A S atom occupying a N lattice site (S$_{\mathrm{N}}$) in Zn$_2$AlO$_2$N (space group Cmc2$_1$, No. 36) was studied in ML-r2SCAN with HSE06 band edges (remark: further charges may be stable), where its transition level above valence band (0/-1) equals 3.67 eV.
A Mg atom occupying an Y lattice site (Mg$_{\mathrm{Y}}$) in YScO$_2$Se (space group P2$_1$/m, No. 11) was studied in ML-r2SCAN with HSE06 band edges (remark: further charges may be stable), where its transition level above valence band (0/-1) equals 0.34 eV.
Within ML-DFT-HSE06, a vacancy on the Se sublattice (V$_{\mathrm{Se}}$) in Na$_2$NpSe$_3$ (space group C2/m, No. 12) (remark: further charges may be stable) is found to have a transition level above valence band (0/-1) of 2.15 eV.
A Ni atom occupying an Ac lattice site (Ni$_{\mathrm{Ac}}$) in actinium chloride (space group P6$_3$/m, No. 176) was studied in ML-DFT-HSE06 (remark: further charges may be stable), where its transition level above valence band (0/-1) equals 1.13 eV.
Within ML-r2SCAN with HSE06 band edges, As on O's site in CaTeO3 (space group I41/a) (remark: further charges may be stable) is found to have a transition level above valence band (0/-1) of 2.75 eV.
Within ML-DFT-HSE06, a Ca atom occupying a Bi lattice site (Ca$_{\mathrm{Bi}}$) in BaMg$_5$Bi$_4$ (space group P$\bar{3}$m1, No. 164) (remark: further charges may be stable) is found to have a transition level above valence band (0/-1) of 0.33 eV.
Within ML-PBE0, a Mg atom occupying an Al lattice site (Mg$_{\mathrm{Al}}$) in aluminum nitride (space group P6$_3$mc, No. 186) (remark: further charges may be stable) is found to have a transition level above valence band (0/-1) of 1.01 eV.
Within ML-r2SCAN+rVV10 with HSE06 band edges, a C atom occupying a Sb lattice site (C$_{\mathrm{Sb}}$) in ScSbTe$_3$ (space group Pnma, No. 62) (remark: further charges may be stable) is found to have a transition level above valence band (0/-1) of 0.01 eV.
A Fe atom occupying a B lattice site (Fe$_{\mathrm{B}}$) in lithium boron nitride (space group P2$_1$/c, No. 14) was studied in ML-r2SCAN with HSE06 band edges (remark: further charges may be stable), where its transition level above valence band (0/-1) equals 2.96 eV.
A H interstitial defect (H$_{\mathrm{i}}$) in aluminum titanate (space group Cmcm, No. 63) was studied in ML-DD-RSH-CAM (remark: further charges may be stable), where its transition level above valence band (0/-1) equals 5.56 eV.
Within ML-DFT-HSE06, a Li atom occupying a Ca lattice site (Li$_{\mathrm{Ca}}$) in Ca$_2$Bi$_2$Se$_5$ (space group P$\bar{3}$m1, No. 164) (remark: further charges may be stable) is found to have a transition level above valence band (0/-1) of 0.01 eV.
A Zn atom occupying a Hg lattice site (Zn$_{\mathrm{Hg}}$) in ordered Cd$_{0.5}$Hg$_{0.5}$Se (space group Cm, No. 8) was studied in ML-r2SCAN+rVV10 with HSE06 band edges (remark: further charges may be stable), where its transition level above valence band (0/-1) equals 1.15 eV.
A H interstitial defect (H$_{\mathrm{i}}$) in barium dititanate (space group Pbam, No. 55) was studied in ML-r2SCAN with HSE06 band edges (remark: further charges may be stable), where its transition level above valence band (0/-1) equals 3.84 eV.
A vacancy on the Se sublattice (V$_{\mathrm{Se}}$) in WSnSe$_4$ (space group P$\bar{6}$m2, No. 187) was studied in ML-r2SCAN+rVV10 with HSE06 band edges (remark: further charges may be stable), where its transition level above valence band (0/-1) equals 0.71 eV.
Within ML-r2SCAN+rVV10 with HSE06 band edges, a vacancy on the S sublattice (V$_{\mathrm{S}}$) in SrAlAgPt$_2$S$_5$ (space group C2/m, No. 12) (remark: further charges may be stable) is found to have a transition level above valence band (0/-1) of 1.26 eV.
Within ML-r2SCAN with HSE06 band edges, a nitrogen substitutional on sulfur (N_{S}) in hexagonal La3ZnAlS7 (space group P63) (remark: further charges may be stable) is found to have a transition level above valence band (0/-1) of 0.59 eV.
Se vacancy in Ga4GeSe4 (space group I-4) was studied in ML-r2SCAN+rVV10 with HSE06 band edges (remark: further charges may be stable), where its transition level above valence band (0/-1) equals 1.40 eV.
Within ML-r2SCAN with HSE06 band edges, a Li atom occupying a Sr lattice site (Li$_{\mathrm{Sr}}$) in Sr$_2$CuGaO$_3$S (space group P4/nmm, No. 129) (remark: further charges may be stable) is found to have a transition level above valence band (0/-1) of 0.10 eV.
Within ML-r2SCAN with HSE06 band edges, an Al atom occupying a Hf lattice site (Al$_{\mathrm{Hf}}$) in Ga$_2$Hf$_2$O$_7$ (space group P2$_1$/c, No. 14) (remark: further charges may be stable) is found to have a transition level above valence band (0/-1) of 1.30 eV.
A Ru atom occupying a N lattice site (Ru$_{\mathrm{N}}$) in alpha-lithium amidoborane (LiBNH$_5$) was studied in ML-DFT-HSE06 (remark: further charges may be stable), where its transition level above valence band (0/-1) equals 4.39 eV.
A S atom occupying a Cl lattice site (S$_{\mathrm{Cl}}$) in rubidium cadmium chloride (space group Pnma, No. 62) was studied in ML-DD-RSH-CAM (remark: further charges may be stable), where its transition level above valence band (0/-1) equals 3.25 eV.
Within ML-DFT-HSE06, Li on the S site (Li$_{\mathrm{S}}$) in Li$_2$TiS$_3$ (space group P1, No. 1) (remark: further charges may be stable) is found to have a transition level above valence band (0/-1) of 1.80 eV.
Within ML-DD-RSH-CAM, an Al atom occupying a Ti lattice site (Al$_{\mathrm{Ti}}$) in titanium dioxide (space group C2/m, No. 12) (remark: further charges may be stable) is found to have a transition level above valence band (0/-1) of 2.02 eV.
Within ML-r2SCAN with HSE06 band edges, a C atom occupying a N lattice site (C$_{\mathrm{N}}$) in Ca$_3$BN$_3$ (space group P4/mmm, No. 123) (remark: further charges may be stable) is found to have a transition level above valence band (0/-1) of 0.09 eV.